Estimates for ideal, clean interfaces

Formula; Method; Remark; Work of separation per unit area [J m⁻²]
P6/mmm NdGa2(0001) on Fm-3m CoSi2(111); ML-estimated r²SCAN+rVV10; -; 2.83
film of LaMg3(111) [Fm-3m] on MgMoN2(0001) [P6_3/mmc]; ML-estimated r²SCAN+rVV10; this method failed a lab check: work of separation; 2.36